Surrogate-model predictions

Q: What does surrogate r²SCAN+rVV10 give for TaRu(101) (P4/mmm) grown on In(001) (I4/mmm)?
A: The work of separation per unit area is 2.43 J/m².

Q: What does surrogate r²SCAN+rVV10 give for Ni(111) on Pd2Si(0001) (Fe2P structure) (remark: this method has passed no lab check, and failed one on pairs that react)?
A: The interface separation energy is 3.46 J/m².

Task: estimate the surrogate r²SCAN+rVV10 result for BaI2(001) (Pnma) grown on NaI(100) (Fm-3m).
Answer: work of separation per unit area 0.25 J/m²

Q: What does surrogate r²SCAN+rVV10 give for Os(10-10) (P6_3/mmc) grown on BaS3(100) (P-42_1m) (remark: this method failed a lab check: work of separation)?
A: The work of separation per unit area is 2.84 J/m².

Q: What does surrogate r²SCAN+rVV10 give for P-421c Pd4S(001) on Fm-3m Pb(100)?
A: The work of separation per unit area is 2.76 J/m².

Task: estimate the surrogate r²SCAN+rVV10 result for Rh2P(100) (Fm-3m) grown on Cu3TaSe4(100) (P-43m) (remark: this method failed a lab check: work of separation).
Answer: work of separation per unit area 1.89 J/m²

Q: What does surrogate r²SCAN+rVV10 give for CuAl(10-1) (C2/m) grown on Nb3Si2(111) (P4/mbm)?
A: The work of separation per unit area is 3.39 J/m².

Task: estimate the surrogate r²SCAN+rVV10 result for TiSe(10-10) (P6_3/mmc) grown on AuSn4(010) (Ccce).
Answer: work of separation per unit area 0.85 J/m²

Q: What does surrogate r²SCAN+rVV10 give for ZrB2(11-20) (P6/mmm) grown on K2HgO2(110) (I4/mmm) (remark: this method failed a lab check: work of separation)?
A: The work of separation per unit area is 2.3 J/m².

Task: estimate the surrogate r²SCAN+rVV10 result for NbB2(10-11) (P6/mmm) grown on Cu2GeTe3(010) (Imm2).
Answer: work of separation per unit area 1.25 J/m²

Task: estimate the surrogate r²SCAN+rVV10 result for Pr2O2Te(101) (I4/mmm) grown on BaS3(101) (P-42_1m).
Answer: work of separation per unit area 0.76 J/m²

Q: What does surrogate r²SCAN+rVV10 give for Pm-3m HfIr3(110) on R-3c LaAlO3(11-20) (remark: this method failed a lab check: work of separation)?
A: The work of separation per unit area is 2.31 J/m².